Estimated by a model fitted to DFT

formula	symmetry	system	method	remark	result
diamond	-	As atom occupying a C site next to a Co atom at an interstitial site	estimated HSE06	shallow levels aren't counted	transition level above valence band (+2/+1) 2.36 eV
monoclinic ZrO2	P21/c	1NN complex of Be substituting for Zr with Al on the Zr sublattice	surrogate HSE06	shallow levels aren't counted	transition level above valence band (0/-1) 1.28 eV
α-quartz SiO2	-	N on O's site next to interstitial Fe	surrogate HSE06	shallow levels aren't counted	thermodynamic charge transition level (+1/0) from the valence band 3.72 eV
rhombohedral LaAlO3	-	C in place of one Al atom paired with a La atom at an interstitial site	ML-predicted HSE06	shallow levels aren't counted	thermodynamic charge transition level (+2/0) from the valence band 4.24 eV
α-Al2O3	-	complex of a Li_Al substitution and Te at an O site	estimated HSE06	shallow levels aren't counted	thermodynamic +5/+4 level above the valence band 0.32 eV
molybdenite (MoS2)	P63/mmc	In substituting for Mo paired with a W_Mo substitution	ML-HSE06	shallow levels aren't counted	thermodynamic -1/-2 level above the valence band 0.46 eV
c-Si	-	Ag on Si's site next to interstitial N	surrogate HSE06	shallow levels aren't counted	position of the +1/0 level above the VBM 0.21 eV
wurtzite AlN	P63mc	nearest-neighbor pair of an extra, interstitial cobalt atom and iron at an aluminum site	ML-estimated HSE06	shallow levels aren't counted	ε(+2/+1) − E_V 1.52 eV
3C-SiC	-	Bi_Si-V_C pair	surrogate HSE06	shallow levels aren't counted	position of the +2/+1 level above the VBM 0.95 eV
crystalline InGaZnO4, with Ga and Zn ordered in rows	-	Ca_Ga-Zr_Ga complex	ML-estimated HSE06	shallow levels aren't counted	position of the +1/0 level above the VBM 0.25 eV
germanium	-	S_Ge-Te_Ge complex	estimated HSE06	shallow levels aren't counted	transition level above valence band (+2/0) 0.65 eV
sinoite (Si2N2O)	-	N_O-Na_Si pair	ML-estimated HSE06	shallow levels aren't counted	-2/-3 charge-state transition energy above the VBM 4.04 eV